Calculated results with some random noise added

α-Al2O3 (R-3c), Ca on Al's site next to F on O's site / approximate HSE06 hybrid DFT / pairing energy (> 0 is attractive) for Ca_{Al}^• + F_{O}^• → (Ca_{Al}–F_{O})^•• 0.01 eV
monoclinic hafnium oxide (P21/c, monoclinic), vacancy-silicon pair (VO–SiHf) / approximate HSE06 hybrid DFT / pairing energy (> 0 is attractive) for Si_{Hf}^× + V_{O}^•• → (Si_{Hf}–V_{O})^•• 1.28 eV
4H-silicon carbide (P63mc, hexagonal), carbon-titanium pair (C_{i}–Ti_{Si}) / approximate HSE06 hybrid DFT / pairing energy (> 0 is attractive) for Ti_{Si}^× + C_{i}′′ → (Ti_{Si}–C_{i})′′ 1.78 eV
bixbyite indium oxide, zinc-tin pair (ZnIn–SnIn) / approximate HSE06 hybrid DFT / pairing energy (> 0 is attractive) for Sn_{In}^• + Zn_{In}′ → (Sn_{In}–Zn_{In})^× 0.3 eV
diamond cubic silicon (Fd-3m, cubic), fluorine-gold pair (F_{i}–Au_{Si}) / approximate HSE06 hybrid DFT / pairing energy (> 0 is attractive) for Au_{Si}′ + F_{i}^• → (Au_{Si}–F_{i})^× 1.01 eV
w-aluminum nitride, sulfur-calcium pair (SN–CaAl) / approximate HSE06 hybrid DFT / pairing energy (> 0 is attractive) for neutral pair from neutral constituents 4.66 eV
monoclinic zirconia, germanium-germanium pair (GeZr–GeZr) / approximate HSE06 hybrid DFT / pairing energy (> 0 is attractive) for Ge_{Zr}′′ + Ge_{Zr}^× → (Ge_{Zr}–Ge_{Zr})′′ 0.06 eV
wurtzite GaN (P63mc), Li on Ga's site next to Sn on Ga's site / approximate HSE06 hybrid DFT / pairing energy (> 0 is attractive) for Li_{Ga}′ + Sn_{Ga}^• → (Li_{Ga}–Sn_{Ga})^× 0.37 eV